Surrogate-model predictions

Ni3S2 (10-11)/PrOI (001)
functional: ML-estimated r2SCAN+rVV10
remark: this method failed a lab check: work of separation
work of interfacial separation: 0.53 J/m^2